* Cs2Rb2MoWF16 (space group I4/m): ML-r2SCAN effective mass of holes 25.1 m_e
* DyLi3P2 (space group No. 164): ML-r2SCAN+rVV10, without spin-orbit coupling, averaged at 300 K, over all directions average hole effective mass 0.35 m_e
* BiSr2SiO6 (space group No. 2): ML-r2SCAN effective mass of holes 2.63 m_e
* YBaSi4N7 (space group No. 186): ML-r2SCAN effective mass of holes 1.92 m_e
* HgTlS4C4N4 (space group No. 82): ML-r2SCAN effective mass of holes 6.8 m_e
* Ba6Sb3Br2Cl (space group No. 164): ML-r2SCAN+rVV10 effective mass of holes 1.65 m_e
* Ba2Ge (space group No. 62): ML-r2SCAN effective mass of holes 0.46 m_e
* MnYRbSe3 (space group No. 63): ML-r2SCAN+rVV10 effective mass of holes 2.96 m_e
* SrZn(SeO4)2 (space group R-3): ML-r2SCAN+U effective mass of holes 3.6 m_e
* ZnTa2As6O21 (space group No. 14): ML-r2SCAN effective mass of holes 10.2 m_e
* AlLaBaS4 (space group No. 11): ML-r2SCAN+rVV10 effective mass of holes 0.77 m_e
* dibenzotetrathiafulvalene (space group No. 9): ML-r2SCAN+rVV10 effective mass of holes 5.6 m_e
* Sr2O3 (space group No. 2): ML-r2SCAN+rVV10 effective mass of holes 4.7 m_e
* Be3ZnCd4S8 (space group No. 147): ML-r2SCAN+rVV10 effective mass of holes 1.12 m_e
* HfNbP3O12 (space group No. 161): ML-r2SCAN effective mass of holes 5.7 m_e
* Hg4Cu4Zn3TeBr20 (space group No. 9): ML-r2SCAN+rVV10 effective mass of holes 6.2 m_e